Estimated by a model fitted to DFT

* TiAl(001) on SrPd₂(110): ML-r2SCAN+rVV10 work of separation (WoS) 3.46 J m-2
* Sc(0001)/rock salt-type MgO(110) interface: ML-r2SCAN+rVV10 (remark: this method failed a lab check: a work of adhesion's change between two substrates) interfacial cleavage energy 2.44 J m-2
* IrGe(101) on Nb₄AlC₃(0001): ML-r2SCAN+rVV10 work of separation (WoS) 4.48 J m-2
* Na(110)/fluorite-type NiSi₂(110) interface: ML-r2SCAN+rVV10 (remark: this method has passed no lab check, and failed one on pairs that react) interfacial cleavage energy 1.37 J m-2
* Pd₃S(001) on YAlO₃(100): ML-r2SCAN+rVV10 (remark: this method failed a lab check: work of separation) work of separation (WoS) 1.1 J m-2
* Ru₅Si₃(100) on SrTiO₃(100): ML-r2SCAN+rVV10 (remark: this method failed a lab check: work of separation) work of separation (WoS) 1.88 J m-2
* V₃Sb(110) on RuIn₃(001): ML-r2SCAN+rVV10 (remark: this method failed a lab check: work of separation) work of separation (WoS) 3.53 J m-2
* I4/mmm SrGa4(101) on P-3m1 SnS2(0001): ML-r2SCAN+rVV10 (remark: this method failed a lab check: work of separation) work of separation (WoS) 0.98 J m-2
* Fm-3m Cu(110) on Cmcm TiSi2(010): ML-r2SCAN+rVV10 work of separation (WoS) 3.67 J m-2
* Hf₂Si(101) on NbB(010): ML-r2SCAN+rVV10 work of separation (WoS) 4.4 J m-2
* I4/m Hf5Te4(110) on C2/m NbSb2(10-1): ML-r2SCAN+rVV10 work of separation (WoS) 0.98 J m-2
* Mo₃B₂(201) on TaSe₃(001): ML-r2SCAN+rVV10 work of separation (WoS) 1.69 J m-2
* Bi₄Se₃(0001) on SrGa₄(101): ML-r2SCAN+rVV10 work of separation (WoS) 0.84 J m-2
* P6/mmm TaB2(0001) on Pnma Ir2Si(010): ML-r2SCAN+rVV10 work of separation (WoS) 5.94 J m-2
* PtSe₂(0001) on cubic GeTe(111): ML-r2SCAN+rVV10 (remark: this method failed a lab check: work of separation) work of separation (WoS) 0.35 J m-2
* Pm-3m BaMoO3(100) on I4/mmm Sr3Ti2O7(001): ML-r2SCAN+rVV10 (remark: this method failed a lab check: work of separation) work of separation (WoS) 2.88 J m-2
* Ni₃Se₂(011̄2) on LiGa(110): ML-r2SCAN+rVV10 work of separation (WoS) 1.6 J m-2
* NiSi₂(110) on Ta₂O₅(110): ML-r2SCAN+rVV10 (remark: this method failed a lab check: work of separation) work of separation (WoS) 0.78 J m-2
* Ca₂AsI(101̄1) on Bi₂O₂Se(103): ML-r2SCAN+rVV10 work of separation (WoS) 0.76 J m-2
* SrN₂O₆(100) on La₂Sn₂O₇(100): ML-r2SCAN+rVV10 work of separation (WoS) 0.79 J m-2
* CdP₂(100) on Na₂O(110): ML-r2SCAN+rVV10 work of separation (WoS) 1.01 J m-2
* R-3 La4Ti3O12(0001) on Pnna BiTaO4(010): ML-r2SCAN+rVV10 work of separation (WoS) 1.14 J m-2
* Na(110) on B-ended W2B(001) (CuAl2 structure): ML-r2SCAN+rVV10 (remark: this method has passed no lab check, and failed one on pairs that react) interfacial cleavage energy 1.6 J m-2
* Ta₃Al₂C(100) on Os(101̄1): ML-r2SCAN+rVV10 work of separation (WoS) 5.37 J m-2